These calculated values have been blurred a little, so none is exact

compound	symmetry	system	theory	result
cubic Sc2O3	Ia-3	N on O's site next to Si on Sc's site	approximate HSE06	pairing energy ((N_O-Si_Sc)⁺² from N_O⁺¹ + Si_Sc⁺¹, positive if bound) 0.99 eV
elemental silicon (Si)	-	pair made of substitutional S and substitutional Ga	approximate HSE06	pairing energy (n-type limit, E_F = E_c, positive if bound) 0.92 eV